The numbers that follow are not calculations or measurements: all are machine-learned estimates of what the specified method would give. Some random noise has been added.

This section concerns Nb (110) in contact with YF3 (010) across an interface containing carbon at a dose of 6.0e14 cm^-2 (remark: not checked against measurements), whose relaxed adhesion energy (work per area to split the interface, minimized over which surface keeps the impurity) in ML-predicted DFT (r2SCAN) is about 0.7 J/m2.
ML-predicted DFT (r2SCAN) | the aluminum interstitial at the interface between YGe (CrB type) and Si (001) (remark: an idealized interface) | segregation energy per dopant atom | -2.0 eV
For the dopant-decorated vacancy SeMg2V in Si, we find the ML-predicted hybrid DFT (HSE06) total binding energy (fully separated minus clustered, neutral charge states throughout) to be 6.4 eV.
Based on ML-predicted DFT (r2SCAN), the interfacial work of separation for Zn (0001) bonded to V-terminated V3Si (111) with 1/4 ML of oxygen in between (remark: not checked against measurements) is estimated at 1.4 J/m2.
